Machine-learning estimates for materials that may not exist (not simulated directly).

Q: What does ML-HSE give for an interstitial H atom in orthorhombic ZnGaSe2 (Cmc21) (remark: further charges may be stable)?
A: The transition level below conduction band (0/-1) is 0.87 eV.

Q: What does ML-DD-RSH-CAM give for a F dopant on an O site in orthorhombic ZnMoTeO6 (P21212) (remark: further charges may be stable)?
A: The transition level below conduction band (0/-1) is 0.84 eV.

Task: estimate the ML-HSE result for interstitial H in Li2TaNbO6 (R3) (remark: further charges may be stable).
Answer: transition level below conduction band (0/-1) 0.52 eV

Task: estimate the ML-HSE result for a Ca-on-Se antisite defect in rhombohedral Ca6N2Se3 (R-3c) (remark: further charges may be stable).
Answer: transition level below conduction band (0/-1) 0.48 eV

Task: estimate the ML-r2SCAN with HSE06 band edges result for a K dopant on a Ba site in tetragonal Ba2HfO4 (I4/mmm) (remark: further charges may be stable).
Answer: transition level below conduction band (0/-1) 4.12 eV

Q: What does ML-r2SCAN+rVV10 with HSE06 band edges give for an Ag vacancy in orthorhombic Ag3AsSe4 (Pmn21) (remark: further charges may be stable)?
A: The transition level below conduction band (0/-1) is 0.82 eV.

Task: estimate the ML-HSE result for an As dopant on a Si site in wurtzite-stannite Cu2HgSiS4 (remark: further charges may be stable).
Answer: transition level below conduction band (0/-1) 0.29 eV

Q: What does ML-HSE give for a B dopant on a Se site in β-KBiSe2 (remark: further charges may be stable)?
A: The transition level below conduction band (0/-1) is 1.05 eV.

Task: estimate the ML-r2SCAN with HSE06 band edges result for a C dopant on an As site in cubic B8As7P (F-43m) (remark: further charges may be stable).
Answer: transition level below conduction band (0/-1) 1.70 eV

Q: What does ML-HSE give for interstitial F in BaGeF6 (R-3m) (remark: further charges may be stable)?
A: The transition level below conduction band (0/-1) is 5.56 eV.

Q: What does ML-r2SCAN with HSE06 band edges give for a Co dopant on a Ge site in tetragonal Cd2GeSiP4 (I-4) (remark: further charges may be stable)?
A: The transition level below conduction band (0/-1) is 1.43 eV.

Task: estimate the ML-HSE result for a Ni dopant on a Zn site in ZnTe (remark: further charges may be stable).
Answer: transition level below conduction band (0/-1) 1.18 eV

Q: What does ML-HSE give for a N dopant on an O site in orthorhombic Ba4Ti3O10 (Fmm2) (remark: further charges may be stable)?
A: The transition level below conduction band (0/-1) is 2.11 eV.

Q: What does ML-HSE give for a Be dopant on an Al site in AlSb (remark: further charges may be stable)?
A: The transition level below conduction band (0/-1) is 1.73 eV.

Q: What does ML-DD-RSH-CAM give for a N dopant on an O site in trigonal Ba3MgNb2O9 (P-3m1) (remark: further charges may be stable)?
A: The transition level below conduction band (0/-1) is 2.92 eV.

Q: What does ML-HSE give for F on O's site in Ag2CuAsO4 (P1) (remark: further charges may be stable)?
A: The transition level below conduction band (0/-1) is 0.27 eV.

Q: What does ML-DD-RSH-CAM give for a Bi vacancy in half-Heusler ZrRhBi (remark: further charges may be stable)?
A: The transition level below conduction band (0/-1) is 0.61 eV.

Task: estimate the ML-DD-RSH-CAM result for N on O's site in CaAl2Si2O8 (P-1) (remark: further charges may be stable).
Answer: transition level below conduction band (0/-1) 4.12 eV

Task: estimate the ML-HSE result for an Ag-on-Mg antisite defect in triclinic GdMgAg4O8 (P-1) (remark: further charges may be stable).
Answer: transition level below conduction band (0/-1) 0.23 eV

Task: estimate the ML-HSE result for a Sb dopant on a Se site in tetragonal Ga2SiSe (I-42d) (remark: further charges may be stable).
Answer: transition level below conduction band (0/-1) 1.66 eV

Task: estimate the ML-HSE result for a Cu vacancy in rhombohedral Cu6Zn3As4Se12 (R3) (remark: further charges may be stable).
Answer: transition level below conduction band (0/-1) 1.02 eV

Q: What does ML-HSE give for a N dopant on a S site in rhombohedral Y3Be2Tl3Se2S6 (R3m) (remark: further charges may be stable)?
A: The transition level below conduction band (0/-1) is 1.91 eV.

Q: What does ML-r2SCAN with HSE06 band edges give for an Al dopant on a Ge site in tetragonal Cu2ZnGeS4 (I-4) (remark: further charges may be stable)?
A: The transition level below conduction band (0/-1) is 1.83 eV.

Q: What does ML-HSE give for a C dopant on an O site in orthorhombic Lu2WO6 (P212121) (remark: further charges may be stable)?
A: The transition level below conduction band (0/-1) is 1.57 eV.